Estimates, from a fitted model

ML-estimated average atomic volume [Å³]:
CoH4SeO5 is 9.83
B5BaO7F3 is 11.39
Hg3SbSe4Br (P63mc) is 27.9
Fe2Ca4Y2O11 is 12.67
TcC2NF2O3 is 14.70
LiH8C4BrO2 is 9.86
HoB2Rh2C is 12.09
AlNaF5 (Cmce) is 12.24
Nd2Br is 29.9
ZnTaP is 15.12
Mg2Cs2P3NO9 is 15.02
Cs3SbBeO8 is 18.48
Ag2.38CdGa0.62S4 is 22.6
FeZrCsTe5 is 33.2
BiZnCs is 37.4
Ru4H10BON2Br is 9.48
CaSb4H6Se2O16 is 11.82
NaAs3MgS6 is 22.8
K5TlCTe0.6Se2.4O3 is 27.0
IrFeYO6 is 12.02
Sr2LiAs3NiO8 is 14.50
OP is 16.57
Mo3H15C3O4N3 is 9.31
Cs4P3Pd3S12 is 29.6
NdSe3 is 25.0
CaCsH3O3 is 13.47
CeSiAg is 22.5
H2SiVO3SF3 is 12.24
Ga2K4Se5 is 30.2
PdCa2F6 is 13.77
MgGeSeO6 is 10.44
IrAuBa2O6 is 14.58